Surrogate-model predictions:

crystal & symmetry & functional & remark & glass limit of κ_lat [W/mK] \\
\hline
CaRhSbO & P4/nmm & ML-r2SCAN & probably metallic, and in good metals electrons carry most of the heat & 0.694 \\
BaCa2Zn2 & Cmmm & ML-r2SCAN & probably metallic, and in good metals electrons carry most of the heat & 0.359 \\
Ca7PuMn7Si21Ge3 & Imm2 & ML-r2SCAN & probably metallic, and in good metals electrons carry most of the heat & 1.15 \\
Ba3La6Ga10Si8 & I4mm & ML-r2SCAN & probably metallic, and in good metals electrons carry most of the heat & 0.667 \\
K3Rb3Fe2O6 & P-3m1 & ML-r2SCAN & - & 0.668 \\
Ba4Fe10Si4H5 & P2/m & ML-r2SCAN & probably metallic, and in good metals electrons carry most of the heat & 0.800 \\
Bi13As2 & Pmm2 & ML-r2SCAN & probably metallic, and in good metals electrons carry most of the heat & 0.264 \\
Sr2GeO4 & Fddd & ML-r2SCAN & - & 0.91 \\